# Learned estimates of DFT results for materials that may not exist (not calculations)

According to ML-r2SCAN+rVV10, triclinic La3AlNS2Cl5 (#2) has a hole effective mass m_p* of 4 m0.